This document contains no calculations or measurements, only machine-learned estimates of what each named method would give. Some random noise has been added.

Estimated HSE06 predicts the binding energy (positive if they attract) (between neutral defects) for interstitial Cr next to interstitial Ta in rutile SnO2 (P42/mnm) to be -0.1 eV.
When the Fe interstitial neighboring a Te-for-O substitution in fluorite CeO2 is treated with estimated HSE06, the E_bind for neutral defects (energy released on pairing) is about 0.3 eV.
In this work, the binding energy of the complex (neutral defects, positive means attraction) for palladium on the silicon site adjacent to a manganese interstitial (Pd_Si–Mn_i) in sinoite (disilicon dinitride oxide) at the estimated HSE06 level is about 5.9 eV.
Checked the estimated HSE06 association energy (positive means attraction) for neutral pair from neutral constituents for a zinc–vacancy defect pair (ZnGa–VIn) in CuAu-type InGaAs₂ (ordered alloy structure) and got 0.1 eV.
The E_bind (positive means attraction) for neutral defects for indium-site zirconium paired with arsenic-site antimony in CuAu-I ordered In0.5Ga0.5As (P-4m2, no. 115, ordered mixed crystal), according to estimated HSE06, is 0.5 eV.
Question: For a nearest-neighbor Sc_i–P_N pair in wurtzite gallium(III) nitride, what is the E_bind (positive means attraction) for neutral pair from neutral constituents in estimated HSE06? Answer: about 1.2 eV.
Question: For a nearest-neighbor Si_{Te}–Pd_{i} pair in CdTe, what is the complex binding energy (isolated defects minus complex) for neutral defects in estimated HSE06? Answer: about 1.8 eV.
For reference, the estimated HSE06 complex binding energy for neutral defects (positive = bound) for a Cuᵢ-Al_Zn pair in zinc telluride is 0.7 eV.
[estimated HSE06] The binding energy (positive if they attract) (between neutral defects) for a manganese–bromine defect pair (Mn_i–Br_S) in 2H-WS2 is about 0.1 eV.
Next is a defect pair of a ruthenium atom occupying an indium lattice site and interstitial sulfur in zinc-blende InP, where estimated HSE06 puts the binding energy (positive if they attract) (between neutral defects) at 0.7 eV.
[estimated HSE06] The pairing energy (> 0 is attractive) for neutral pair from neutral constituents for the Co$_{\mathrm{i}}$-Ba$_{\mathrm{Hf}}$ complex in o-HfO$_2$ (Pca2$_1$, No. 29) is 5.27 eV.
For vanadium incorporated on the Ti sublattice complexed with H incorporated on the O sublattice in rutile TiO2, the estimated HSE06 pairing energy (neutral pair from neutral constituents, positive means attraction) is 1.52 eV.
As for an interstitial nickel atom complexed with an interstitial tantalum atom in zinc-blende SiC, the binding energy E$_{b}$ for neutral pair from neutral constituents (positive means attraction) with estimated HSE06 comes out at about 1.8 eV.
For the Au_i–Nb_i center in alpha-quartz SiO2 (P3221), the estimated HSE06 complex binding energy (> 0 is attractive) for neutral defects is about 3.26 eV.
For a system consisting of the Br_O-Ba_Ge associate in α-quartz germanium dioxide (P3_121, No. 152), the estimated HSE06 binding energy E_b for neutral pair from neutral constituents (energy released on pairing) is 5.2 eV.
The binding energy Eb (neutral pair from neutral constituents, positive means attraction) obtained with estimated HSE06 for the nickel–vacancy complex (Niᵢ–v(O)) in ZnO is 1.3 eV.
